Surrogate-model predictions for possibly hypothetical materials (not simulated directly).

1. a-SiO2/(Cs,V)Ox/a-HfO2 (Cs:V = 75:25 in the interlayer): ML-DFT-r2SCAN (remark: a learned potential made the glass; this method failed a lab check; the HfO2 is largely crystalline) Vth change -1.718 V
2. a-SiO2/TbO_x/a-HfO2 (3.6×10¹⁴ Tb atoms/cm² in the interlayer): ML-DFT-r2SCAN (remark: a learned potential made the glass; this method failed a lab check; the HfO2 is largely crystalline) Vth change -0.410 V
3. amorphous SiO2/HfO2 with an oxide layer of 50% Ta and 50% Sc: ML-DFT-r2SCAN (remark: a learned potential made the glass; this method failed a lab check; the HfO2 is largely crystalline) Vth change -0.095 V
4. a-SiO2/(In,W)Ox/a-HfO2 (In:W = 50:50 in the interlayer): ML-DFT-r2SCAN (remark: a learned potential made the glass; this method failed a lab check; the HfO2 is largely crystalline) Vth change -0.205 V
5. a-SiO2/(Ba,Lu)Ox/a-HfO2 (Ba:Lu = 50:50 in the interlayer): ML-DFT-r2SCAN (remark: a learned potential made the glass; this method failed a lab check; the HfO2 is largely crystalline) Vth change -0.869 V
6. a-SiO2/(La,Tc)Ox/a-HfO2 (La:Tc = 75:25 in the interlayer): ML-DFT-r2SCAN (remark: a learned potential made the glass; this method failed a lab check; the HfO2 is largely crystalline) Vth change -0.533 V
7. a-SiO2/(Sr,U)Ox/a-HfO2 (Sr:U = 75:25 in the interlayer): ML-DFT-r2SCAN (remark: a learned potential made the glass; this method failed a lab check; the HfO2 is largely crystalline) Vth change -0.749 V
8. a-SiO2/(Ti,Tl)Ox/a-HfO2 (Ti:Tl = 75:25 in the interlayer): ML-DFT-r2SCAN (remark: a learned potential made the glass; this method failed a lab check; the HfO2 is largely crystalline) Vth change -0.349 V